| Formula | Theory | Remark | Work of separation [J/m²] |
|---|---|---|---|
| bilayer of TaRhTe4 | ML-r2SCAN+rVV10 | this method failed a lab check | 0.356 |
| bilayer of NbRhSe4 | ML-r2SCAN+rVV10 | this method failed a lab check | 0.354 |
| bilayer of Li2WSe4 | ML-r2SCAN+rVV10 | this method failed a lab check | 0.205 |
| bilayer of ScHI | ML-r2SCAN+rVV10 | this method failed a lab check | 0.246 |
| bilayer of TaPt2TeSe | ML-r2SCAN+rVV10 | this method failed a lab check | 0.390 |
| bilayer of Ta2AgF12 | ML-r2SCAN+rVV10 | this method failed a lab check | 0.259 |
| bilayer of HfSiTe4 | ML-r2SCAN+rVV10 | this method failed a lab check | 0.336 |
| bilayer of Mn2Tl2S5 | ML-r2SCAN+rVV10 | this method failed a lab check | 0.392 |
| bilayer of SrBr2 | ML-r2SCAN+rVV10 | this method failed a lab check | 0.219 |
| bilayer of Mg2Al2S5 | ML-r2SCAN+rVV10 | this method failed a lab check | 0.246 |
| bilayer of PtTe | ML-r2SCAN+rVV10 | this method failed a lab check | 0.712 |
| bilayer Lu2Te3 | ML-r2SCAN+rVV10 | this method failed a lab check | 0.274 |
| bilayer of LaTe2S | ML-r2SCAN+rVV10 | this method failed a lab check | 0.381 |
| bilayer MnAsS4 | ML-r2SCAN+rVV10 | this method failed a lab check | 0.296 |
| bilayer of ThTe2I2 | ML-r2SCAN+rVV10 | this method failed a lab check | 0.214 |
| bilayer AlSe | ML-r2SCAN+rVV10 | this method failed a lab check | 0.224 |
| bilayer of Ni(OH)2 | ML-r2SCAN+rVV10 | this method failed a lab check | 0.643 |
| bilayer of YCuP2Se6 | ML-r2SCAN+rVV10 | this method failed a lab check | 0.257 |
| bilayer of Ni(OLi)2 | ML-r2SCAN+rVV10 | this method failed a lab check | 0.440 |
| bilayer of CrCuP2Se6 | ML-r2SCAN+rVV10 | this method failed a lab check | 0.274 |
| bilayer of Ga2NiSe4 | ML-r2SCAN+rVV10 | this method failed a lab check | 0.274 |
| bilayer LiBiO2 | ML-r2SCAN+rVV10 | this method failed a lab check | 0.352 |
| bilayer of HfSiTe | ML-r2SCAN+rVV10 | this method failed a lab check | 0.442 |
| bilayer BiTeO4(OCl) | ML-r2SCAN+rVV10 | this method failed a lab check | 0.437 |